Properties predicted by machine learning for real and hypothetical materials (not first-principles results).

ML-r2SCAN shifted to the HSE06 gap gives AgNbTeO6 in R3 a theoretical maximum power conversion efficiency of a 0.5 μm thick solar cell from direct absorption of 4.3 %.
ML-r2SCAN shifted to the HSE06 gap gives TlCuF6 in C2/m a theoretical maximum power conversion efficiency of a 0.5 μm thick solar cell from direct absorption of 1.5 %.